Learned estimates of DFT results for materials that may not exist (not first-principles results)

amorphous Si–Bi–Y–O–N (29.6 at.% Si, 9.5 at.% Bi, 2.1 at.% Y, 23.5 at.% O and 35.3 at.% N); ML-r2SCAN+rVV10 (remark: a learned potential made the glass); energy of formation ΔE$_{f}$ -1.6 eV atom⁻¹
orthorhombic N$_{2}$SiTa$_{4}$ in Cmcm; ML-r²SCAN; rigidity modulus 115 GPa
Fm-3m CoSi2(110) on Fm-3m KBr(100); ML-r2SCAN+rVV10 (remark: this method failed a lab check); W$_{sep}$ 0.3 J/m^2
V-terminated VB$_{2}$(0001) with an Ir(111) overlayer; ML-r2SCAN+rVV10 (remark: this method failed a lab check); W$_{sep}$ 6.3 J/m^2
orthorhombic Au$_{3}$GaMg in Pmmn; ML-r²SCAN; bare plasma frequency ω$_{pl}$ 6.5 eV
orthorhombic TiSi(210)/hexagonal MoSe$_{2}$(0001) stack; ML-r2SCAN+rVV10 with HSE06 band edges (remark: this method failed a lab check); n-type Schottky barrier height 0.4 eV
cubic Al$_{41}$V$_{4}$ in F$\bar{4}$3m; ML-r2SCAN, quasi-harmonic to first order; r2SCAN-calculated average linear thermal expansivity at T = 300 K 14 ppm/°C
cubic Ge(110) with a hexagonal ScB$_{2}$(0001) overlayer, lattice match 2; ML-r2SCAN+rVV10 (remark: this method failed a lab check); W$_{sep}$ 3.2 J/m^2
cubic Al$_{2}$GeO$_{6}$Ta$_{2}$ in Fm$\bar{3}$m, (110) face, from the bulk band edges; ML-r²SCAN; ionization potential (IP) 4.5 eV
Cu2CdGeTe2Se2 in C2, Mg on Cu's site, in the growth that favours it most; ML-r2SCAN+rVV10 with HSE06 band edges (remark: further charges may be stable); formation energy with the Fermi level at midgap 0.7 eV
trigonal F$_{6}$IrLa in P$\bar{3}$1c; ML-r²SCAN; hole mass 22 m₀
crystalline TaZrN2 on amorphous Al2O3; ML-r²SCAN (remark: a learned potential made the glass; this method failed a lab check); gate electrode EWF 4.5 eV
Ni(111) on WSi2(001) (molybdenum disilicide structure); ML-r2SCAN+rVV10 (remark: this method failed a lab check); W$_{sep}$ 4.5 J/m^2
tetragonal Al$_{2}$NbNi$_{9}$ in P4/mmm; ML-r²SCAN; rigidity modulus 105 GPa
amorphous Hf–Si–O (25 at.% Hf, 8.3 at.% Si and 66.7 at.% O); ML-r²SCAN (remark: a learned potential made the glass); static dielectric constant 14
tetragonal ordered GaSb$_{0.5}$As$_{0.5}$ in P$\bar{4}$m2, neutral V$_\text{Sb}$ center, Sb-rich chemical potentials; ML-r2SCAN+rVV10; formation energy 2.8 eV
t-HfO$_{2}$(001) with a monoclinic SrNb$_{2}$O$_{6}$(011) overlayer; ML-r2SCAN+rVV10 (remark: this method failed a lab check); W$_{sep}$ 1.1 J/m^2
orthorhombic Bi$_{2}$MgSr$_{2}$ in Cmc2$_{1}$, Mg$_\text{i}$ center, in the growth regime where the defect forms most readily; ML-r2SCAN+rVV10 with HSE06 band edges (remark: further charges may be stable); formation energy with the Fermi level at midgap 0.6 eV
Ca3AlAs3 in Pnma; ML-r2SCAN+rVV10, without spin-orbit coupling, over all directions; conduction-band effective mass 0.4 m₀
hexagonal WN(10$\bar{1}$0) with a body-centered cubic W(110) overlayer; ML-r2SCAN+rVV10 (remark: this method failed a lab check); W$_{sep}$ 4.0 J/m^2
triclinic FeNbO$_{4}$Se$_{12}$Ti$_{5}$ in P1; ML-r2SCAN+U; conduction-band effective mass 4 m₀
Ba2Y(BO3)2F in P21/m, at 300 K; ML-r²SCAN; isotopically pure lattice thermal conductivity 1.3 W m-1 K-1
monoclinic K$_{2}$PtS$_{15}$ in Cc, Pt$_\text{S}$ center, in the growth regime where the defect forms most readily; ML-r2SCAN+rVV10 with HSE06 band edges (remark: further charges may be stable); formation energy with the Fermi level at midgap 1.5 eV
Mo$_{2}$C(110) with an Ir(111) overlayer; ML-r2SCAN+rVV10 (remark: this method failed a lab check); W$_{sep}$ 4.7 J/m^2
hexagonal AlB$_{6}$La$_{2}$ in P6/mmm, (0001) face; ML-r²SCAN; workfunction 2.8 eV
rhombohedral Li$_{2}$NbO$_{6}$P in R3, (10$\bar{1}$4) face, from the bulk band edges; ML-HSE; ionization potential (IP) 8.9 eV
monoclinic CoCuO$_{12}$Ta$_{4}$ in C2/c; ML-r2SCAN+U, with HSE06's ε∞; static k value 30
rhombohedral B$_{2}$H$_{12}$Hg$_{3}$ in R$\bar{3}$; ML-HSE06+D3; ΔE$_{f}$ 0.1 eV atom⁻¹
amorphous SiO$_{2}$/HfO$_{2}$ with a mixed-oxide dipole layer (50% Nd, 50% Sr); ML-r²SCAN (remark: a learned potential made the glass; this method failed a lab check; the HfO2 is largely crystalline); ΔV$_{T}$ -0.93 V
orthorhombic Ca$_{3}$O$_{7}$Zr$_{2}$ in Pbcn; ML-r²SCAN; static k value 23
rhombohedral Ca$_{3}$CrO$_{6}$Sc in R$\bar{3}$c, neutral V$_\text{Sc}$ center, Sc-rich chemical potentials; ML-r2SCAN+U; formation energy 9.7 eV
amorphous Zn–Bi–P–O (30.2 at.% Zn, 10.2 at.% Bi, 4 at.% P and 55.6 at.% O); ML-r2SCAN+rVV10 (remark: a learned potential made the glass); energy of formation ΔE$_{f}$ -1.6 eV atom⁻¹